Machine-learning estimates, not calculations

{"formula": "beta-Ga2O3", "sg": "C2/m", "case": "Mo_Ga substitutional defect with the Na_Ga substitutional defect as its nearest neighbour", "xc": "estimated HSE06", "remark": "shallow levels aren't counted", "distance of the +2/+1 level below the conduction band [eV]": 3.47}
{"formula": "4H-SiC", "case": "Mg replacing a C atom beside B on the C site", "xc": "ML-predicted HSE06", "remark": "shallow levels aren't counted", "+2/+1 level below the conduction band minimum [eV]": 2.71}
{"formula": "wurtzite ZnO", "case": "nearest-neighbor pair of Mn substituting for Zn and an Al_Zn substitution", "xc": "ML-predicted HSE06", "remark": "shallow levels aren't counted", "distance of the +2/+1 level below the conduction band [eV]": 2.09}
{"formula": "germanium", "case": "single P atom replacing Ge immediately neighbouring substitutional Te on the Ge site", "xc": "surrogate HSE06", "remark": "shallow levels aren't counted", "+2/+1 transition level relative to the CBM (downward) [eV]": 0.6}
{"formula": "hexagonal La2O3", "case": "nearest-neighbour pair of an extra Be atom between lattice sites and substitutional Cu on the La site", "xc": "ML-predicted HSE06", "remark": "shallow levels aren't counted", "ε(+2/+1) measured down from the conduction band edge [eV]": 4.14}